compound; symmetry; method; rigidity modulus [GPa]
KCrO3(IO3); P2_1/c; ML-r2SCAN+rVV10; 16